Task: estimate the ML-r2SCAN result for the (10-10) surface of TiNi3 [P63/mmc].
Answer: adsorption energy of OOH calculated with the r²SCAN functional 2.24 eV

Task: estimate the ML-HSE06 result for the GdNiSb (110) surface [No. 216] (from the bulk band edges).
Answer: ionisation energy 3.71 eV

Q: What does ML-r2SCAN+rVV10 give for Sr$_{12}$Si$_4$TeSe$_3$ [No. 110]?
A: The elastic shear modulus is 23.3 GPa.

Task: estimate the ML-RPBE result for the PtRuO$_4$ (201) surface [No. 65].
Answer: DFT-RPBE OH adsorption energy 0.34 eV